Estimates, from a fitted model

For each compound: ML-estimated stiffness coefficient C12 [GPa]; ML-estimated volume per atom [Å^3]; ML-estimated thermal conductivity k [W/(m K)]
Mg1.96Zn0.04Si [Fm-3m] is 23.4 21 5.7
SrCl0.25F0.75Br is 25.0 23 1.19
Nb2.6C1.4 [Pm-3n] is 144 13.6 32.5
Hg0.75Co0.25Te1.77 (mercury cobalt telluride) is 23.0 30 0.53
As25Sn9 is 30.5 23 13.3
Cs3Ga2I9 is 6.4 45 0.404
Ru3C (ruthenium carbide) is 224 11.7 20.4
LuSi3 (lutetium silicide) is 60 16.7 24.0
WC0.9768Sb0.0302 is 245 10.6 79
YCo0.03C1.97 (yttrium cobalt carbide) is 71 13.8 38.3
Gd2HfCe3Si2O15 is 98 13.4 3.10
Ce2N3 (cerium nitride) is 83 15.3 5.9
Ag0.75Ge0.25 (silver germanide) is 81 16.9 47.6
Ru0.61Pd0.39 intermetallic is 180 14.0 77
CePt3 intermetallic is 136 17.8 5.1
GdAl3 intermetallic is 45.9 19.8 25.6